Estimated by a model fitted to DFT

According to estimated r²SCAN+rVV10, a film of ZnTe(110) on PdSe<sub>2</sub>(001) has an ideal work of separation (W<sub>sep</sub>) of 0.24 J/m^2.

According to estimated r²SCAN+rVV10, a film of Ag(111) on MgWO<sub>4</sub>(−111) (remark: this method failed a lab check: a work of adhesion's change between two substrates) has a separation work of 0.52 J/m^2.

According to estimated r²SCAN+rVV10, P-6m2 WN(10-10) on Cmcm TiSi2(021) has an ideal work of separation (W<sub>sep</sub>) of 1.36 J/m^2.

According to estimated r²SCAN+rVV10, a film of V<sub>3</sub>Si(100) on CaSe(100) (remark: this method failed a lab check: work of separation) has an ideal work of separation (W<sub>sep</sub>) of 1.05 J/m^2.

According to estimated r²SCAN+rVV10, a film of Nb<sub>3</sub>Sn(111) on WSi<sub>2</sub>(110) has an ideal work of separation (W<sub>sep</sub>) of 3.98 J/m^2.

At the estimated r²SCAN+rVV10 level, a film of HfIr<sub>3</sub>(111) on NiBr<sub>2</sub>(0001) (remark: this method failed a lab check: work of separation) shows an ideal work of separation (W<sub>sep</sub>) of 0.62 J/m^2.

At the estimated r²SCAN+rVV10 level, a film of Sc(0001) on Sn-terminated Ti<sub>2</sub>SnC(0001) (remark: this method has passed no lab check, and failed one on pairs that react) shows a separation work of 3.31 J/m^2.

At the estimated r²SCAN+rVV10 level, a film of Co<sub>2</sub>AlSi<sub>2</sub>(11-20) on VP(10-10) shows an ideal work of separation (W<sub>sep</sub>) of 2.63 J/m^2.

According to estimated r²SCAN+rVV10, a film of Fe<sub>2</sub>B(101) on NiBr<sub>2</sub>(0001) (remark: this method failed a lab check: work of separation) has an ideal work of separation (W<sub>sep</sub>) of 0.28 J/m^2.

According to estimated r²SCAN+rVV10, a film of RbO(011) on MgF<sub>2</sub>(100) has an ideal work of separation (W<sub>sep</sub>) of 0.27 J/m^2.

According to estimated r²SCAN+rVV10, a film of ScB<sub>2</sub>(11-20) on Mg<sub>3</sub>Sb<sub>2</sub>(10-11) (remark: this method failed a lab check: work of separation) has an ideal work of separation (W<sub>sep</sub>) of 1.72 J/m^2.

According to estimated r²SCAN+rVV10, Pm-3m HfRu(100) on P42/mnm MgSb2O6(100) (remark: this method failed a lab check: work of separation) has an ideal work of separation (W<sub>sep</sub>) of 4.69 J/m^2.

At the estimated r²SCAN+rVV10 level, a film of LaPt<sub>2</sub>(110) on PdGa(110) shows an ideal work of separation (W<sub>sep</sub>) of 2.93 J/m^2.

According to estimated r²SCAN+rVV10, Fm-3m Th(111) on Fm-3m Ir(110) has an ideal work of separation (W<sub>sep</sub>) of 5.44 J/m^2.

At the estimated r²SCAN+rVV10 level, a film of Sn(100) on Mo<sub>2</sub>C(111) (remark: this method has passed no lab check, and failed one on pairs that react) shows a separation work of 2.55 J/m^2.

According to estimated r²SCAN+rVV10, a film of Ni<sub>3</sub>Si(100) on ZnGa<sub>2</sub>Se<sub>4</sub>(100) (remark: this method failed a lab check: work of separation) has an ideal work of separation (W<sub>sep</sub>) of 2 J/m^2.

According to estimated r²SCAN+rVV10, a film of Co<sub>2</sub>Si(100) on MgTe<sub>2</sub>(100) (remark: this method failed a lab check: work of separation) has an ideal work of separation (W<sub>sep</sub>) of 2.41 J/m^2.

At the estimated r²SCAN+rVV10 level, a film of trigonal La<sub>2</sub>O<sub>3</sub>(0001) on Ga<sub>2</sub>Se<sub>3</sub>(010) shows an ideal work of separation (W<sub>sep</sub>) of 0.75 J/m^2.

According to estimated r²SCAN+rVV10, a film of Sb<sub>2</sub>Te(0001) on MgBr<sub>2</sub>(0001) (remark: this method failed a lab check: work of separation) has an ideal work of separation (W<sub>sep</sub>) of 0.18 J/m^2.

At the estimated r²SCAN+rVV10 level, a film of Co<sub>2</sub>MnSn(100) on CoGa<sub>3</sub>(001) shows an ideal work of separation (W<sub>sep</sub>) of 4.03 J/m^2.

According to estimated r²SCAN+rVV10, Fm-3m Al(111) on Pm-3m PdCu3(110) has an ideal work of separation (W<sub>sep</sub>) of 3.42 J/m^2.

According to estimated r²SCAN+rVV10, Pca21 ZrO2(100) on 4H SiC(11-20) has an ideal work of separation (W<sub>sep</sub>) of 3.56 J/m^2.

According to estimated r²SCAN+rVV10, a film of Co<sub>2</sub>MnSi(110) on InS(101) (remark: this method failed a lab check: work of separation) has an ideal work of separation (W<sub>sep</sub>) of 1.56 J/m^2.

According to estimated r²SCAN+rVV10, a film of LiTl(110) on CdP<sub>2</sub>(010) (remark: this method failed a lab check: work of separation) has an ideal work of separation (W<sub>sep</sub>) of 0.99 J/m^2.